# Approximate values from a learned model for possibly hypothetical materials (not first-principles results)

Task: estimate the ML-r2SCAN+rVV10 with HSE06 band edges result for monolayer MoSe2 on Cu(100) (remark: this method failed a lab check).
Answer: electron barrier 0.67 eV